Estimates, from a fitted model

Columns: ML-estimated fundamental gap [electron-volts]; ML-estimated Vickers hardness H_V [gigapascals]; ML-estimated enthalpy of formation from the elements [eV per atom]
Mn2ClF | 2.85 2.40 -1.50
CsLuZnSe3 | 2.56 1.81 -1.59
Mn2Ni2Bi6O15 | 1.57 5.3 -1.42
CaTa1.94Nb0.06As2O11 (Cm) | 3.81 6.6 -2.47
InH3 (#14) | 3.88 1.79 0.32
CsCd4P3 | 1.17 2.20 -0.30
K2La2Cd3Sb2S12 | 2.27 1.89 -1.14
Nd6Sn2Te11 | 0.60 1.90 -1.37
DyTmWO5 | 1.11 9.4 -3.24
Dy2.85Al0.5Tm0.15SiS7 | 2.56 4.58 -1.87
K2TiRb2S4 | 2.98 1.08 -1.53
Cs2.97Rb0.03SeH | 3.03 0.76 -0.89
Na1.8K0.2ZnSnSe4 | 2.14 1.29 -0.89
PrAuS2 | 1.97 2.06 -1.47
CeSe66 | 1.80 0.52 -0.02
Mg0.8Ba0.2TeMoO6 | 3.61 4.37 -2.01